compound & space group & case & method & remark & result \\
\hline
Cs12Ag5SbCuTa5Te24 & F222 & - & ML-r²SCAN+rVV10 & - & shear modulus 6 GPa \\
PdPb2 contact to O-terminated diamond(100) & - & - & ML-r²SCAN & - & interface energy -1.6 J/m² \\
K2FrLa2(AsO4)3 & No. 142 & - & ML-r²SCAN & - & electronic permittivity by r2SCAN 3.1 \\
Be3Tl on amorphous ZrO2 & - & - & ML-r²SCAN & a learned potential made the glass; this method failed a lab check & effective work function 3.6 eV \\
SrBaSi & No. 62 & silicon-site vacancy (V(Si)), at the chemical potential limit most favorable to the defect & ML-r²SCAN with HSE06 band edges & further charges may be stable & formation energy with Fermi level in mid gap 0.1 eV \\
TiNb4Te3F(210) surface & No. 55 & - & ML-RPBE & - & adsorption energy of N by RPBE -0.6 eV \\
Ga3Hf/a-HfO2 gate stack & - & - & ML-r²SCAN & a learned potential made the glass; this method failed a lab check & effective work function 3.8 eV \\
MnGa2(001) surface & No. 129 & - & ML-r²SCAN & - & surface energy 1.2 J/m² \\